Approximate values from a learned model (not first-principles results).

stack with a mixed oxide of strontium (50%) and rubidium (50%) between amorphous SiO₂ and amorphous HfO₂ / ML-r²SCAN (remark: a learned potential made the glass; this method failed a lab check; the HfO2 is largely crystalline) / threshold shift -1.732 V
amorphous SiO₂/HfO₂ interface with 3.6×10¹⁴ cations per cm² (50% Ag, 50% Zr) added as an oxide layer / ML-r²SCAN (remark: a learned potential made the glass; this method failed a lab check; the HfO2 is largely crystalline) / threshold shift -0.677 V
stack with a mixed oxide of tellurium (75%) and tin (25%) between amorphous SiO₂ and amorphous HfO₂ / ML-r²SCAN (remark: a learned potential made the glass; this method failed a lab check; the HfO2 is largely crystalline) / threshold shift -0.653 V
amorphous SiO2/HfO2 with an oxide layer of 50% Sc and 50% Nb / ML-r²SCAN (remark: a learned potential made the glass; this method failed a lab check; the HfO2 is largely crystalline) / threshold shift -0.106 V
stack with a mixed oxide of phosphorus (75%) and titanium (25%) between amorphous SiO₂ and amorphous HfO₂ / ML-r²SCAN (remark: a learned potential made the glass; this method failed a lab check; the HfO2 is largely crystalline) / threshold shift -0.424 V
amorphous SiO2/HfO2 with an oxide layer of 75% Eu and 25% Gd / ML-r²SCAN (remark: a learned potential made the glass; this method failed a lab check; the HfO2 is largely crystalline) / threshold shift -0.423 V
stack with a mixed oxide of lithium (50%) and magnesium (50%) between amorphous SiO₂ and amorphous HfO₂ / ML-r²SCAN (remark: a learned potential made the glass; this method failed a lab check; the HfO2 is largely crystalline) / threshold shift -0.658 V
stack with a mixed oxide of promethium (75%) and magnesium (25%) between amorphous SiO₂ and amorphous HfO₂ / ML-r²SCAN (remark: a learned potential made the glass; this method failed a lab check; the HfO2 is largely crystalline) / threshold shift -0.521 V
amorphous SiO2/HfO2 with an oxide layer of 50% Al and 50% Ta, at 3.6×10¹⁴ cations/cm² / ML-r²SCAN (remark: a learned potential made the glass; this method failed a lab check; the HfO2 is largely crystalline) / threshold shift 0.065 V
amorphous SiO2/HfO2 with an oxide layer of 75% Li and 25% P / ML-r²SCAN (remark: a learned potential made the glass; this method failed a lab check; the HfO2 is largely crystalline) / threshold shift -0.783 V
stack with a mixed oxide of radium (50%) and tungsten (50%) between amorphous SiO₂ and amorphous HfO₂ / ML-r²SCAN (remark: a learned potential made the glass; this method failed a lab check; the HfO2 is largely crystalline) / threshold shift -0.810 V
stack with a mixed oxide of vanadium (75%) and indium (25%) between amorphous SiO₂ and amorphous HfO₂ / ML-r²SCAN (remark: a learned potential made the glass; this method failed a lab check; the HfO2 is largely crystalline) / threshold shift -0.179 V